Formula & Symmetry & Case & Method & Result \\
\hline
monoclinic O4RhRu & P2_1/c, No. 14 & (101) surface plane & ML-DFT-r2SCAN & WF 6.04 eV \\
Zn2TeS & P-4m2 & - & ML-r²SCAN+rVV10 & bulk modulus B 64 GPa \\
ErAgSn & P63mc & - & ML-DFT-r2SCAN & E_form -0.65 eV/atom \\
orthorhombic AuCa2Pt2 & Immm, No. 71 & neutral Au monovacancy (V_Au), at the Au-rich extreme & ML-DFT-r2SCAN & formation energy 1.42 eV \\